| compound | functional | n-type Schottky barrier [eV] |
|---|---|---|
| Zn (0001)–LaOBr (001) interface | ML-r2SCAN+rVV10 with HSE06 band edges | 1.53 |
| W (110)–MgO (110) interface | ML-r2SCAN+rVV10 with HSE06 band edges | 2.55 |
| Au (001)–MgAl₂O₄ (001) interface | ML-r2SCAN+rVV10 with HSE06 band edges | 3.78 |
| Pt (001)–LaPO₄ (010) interface | ML-r2SCAN+rVV10 with HSE06 band edges | 4.53 |
| Zr (0001)–Y₂SiO₅ (001) interface | ML-r2SCAN+rVV10 with HSE06 band edges | 2.16 |
| Rh (001)–LaInO₃ (001) interface | ML-r2SCAN+rVV10 with HSE06 band edges | 1.77 |
| Rh (111)–corundum-structured Ga₂O₃ (0001) interface | ML-r2SCAN+rVV10 with HSE06 band edges | 2.14 |
| Ir (111)–LaAlO₃ (101̄4) interface | ML-r2SCAN+rVV10 with HSE06 band edges | 2.15 |
| Cu (111)–SnO₂ (101) interface | ML-r2SCAN+rVV10 with HSE06 band edges | -0.03 |
| Zn (0001)–ZnO (101̄0) interface | ML-r2SCAN+rVV10 with HSE06 band edges | 0.03 |
| Au(001) on Mg-ended KMgF3(001) (cubic perovskite structure) | ML-r2SCAN+rVV10 with HSE06 band edges | 5.30 |
| Zr (0001)–AlF₃ (112̄0) interface | ML-r2SCAN+rVV10 with HSE06 band edges | 2.95 |